Estimates, from a fitted model

# ML-estimated lattice parameter a [Å]
BaCuBe2(GaO3)2F2 (space group P-3) | 5.777
Ca2GeO (space group P63/mmc) | 4.720
cubic Rb2ReBr6 (space group Fm-3m) | 10.46
cubic Y3Sc5O12 (space group Ia-3d) | 12.02
trigonal K2ZrSi3S9 (space group P-3c1) | 9.54
hexagonal Ti6MnSiC4 (space group P63/mmc) | 3.629
rhombohedral Sr3Ho4O9 (space group R3) | 6.46
TiFe0.28Rh1.72Sb (space group Fm-3m) | 7.17
cubic Sr2Cr0.93Re1.07O6 (space group Fm-3m) | 6.72
hexagonal Ba4Sm4Ca3PtS15 (space group P63mc) | 10.04
trigonal SrBe2Sb2 (space group P-3m1) | 4.234
rhombohedral Ga0.0784In1.8816Ni3.1Se1.18S0.72 (space group R-3m) | 5.690
hexagonal La2As3Rh (space group P-62c) | 6.291
cubic Lu3GaN (space group Pm-3m) | 4.535
rhombohedral NiGeSe3 (space group R3) | 5.940
tetragonal SrRhGe3 (space group I4mm) | 4.438
tetragonal Rb4BiSbCl12 (space group I41/amd) | 10.33
cubic NaGa2Rh3O8 (space group F-43m) | 8.31
NaCo2S2 (space group I4/mmm) | 3.628
hexagonal LaNbO2 (space group P-6m2) | 3.847
rhombohedral Zn5N4 (space group R-3m) | 8.36
trigonal K1.9Fe4O7H0.1 (space group P-31m) | 6.002
rhombohedral GaGe2 (space group R-3m) | 4.996
Cl9Rb5 (space group R-3c) | 8.26
cubic CaBO2F (space group Pm-3m) | 4.312
cubic K2C3 (space group I-43d) | 7.95
tetragonal Hg2GeSiP4 (space group I-4) | 5.698
Ca(NiF)2 (space group P-3m1) | 3.825
cubic Cu1.95K0.05SnTe3 (space group F-43m) | 6.59
cubic Li6NF3 (space group Fm-3m) | 6.048
Cu2.9Ag0.1VSe4 (space group I-42m) | 5.741
NaBa4(GaN2)3 (space group Im-3m) | 7.99